Surrogate-model predictions

[estimated r²SCAN+rVV10] CoGa (110) [Pm-3m]/Gd2BiO2 (101) [I4/mmm] interface: ideal work of separation (W_sep) = 1.3 J/m²
[estimated r²SCAN+rVV10] Ni2B (101) [I4/mcm]/Cu (100) [Fm-3m] interface: ideal work of separation (W_sep) = 3.9 J/m²
[estimated r²SCAN+rVV10] Ca (111) [Fm-3m]/Mo (110) [Im-3m] interface: ideal work of separation (W_sep) = 2.4 J/m²
[estimated r²SCAN+rVV10] Zr5Al3C (10-10) [P63/mcm]/Ag (111) [Fm-3m] interface: ideal work of separation (W_sep) = 2.5 J/m²
[estimated r²SCAN+rVV10] CuAu (110) [P4/mmm]/RuO2 (110) [P42/mnm] interface: ideal work of separation (W_sep) = 1.6 J/m²
[estimated r²SCAN+rVV10] GaAs (111)B [F-43m]/Ag2BaGeS4 (100) [I-42m] interface: ideal work of separation (W_sep) = 0.6 J/m²
[estimated r²SCAN+rVV10] PaAs (100) [Fm-3m]/KLuS2 (10-14) [R-3m] interface (remark: this method failed a lab check: work of separation): ideal work of separation (W_sep) = 1.4 J/m²
[estimated r²SCAN+rVV10] SrPd5 (10-10) [P6/mmm]/AlB2 (0001) [P6/mmm] interface: ideal work of separation (W_sep) = 4.5 J/m²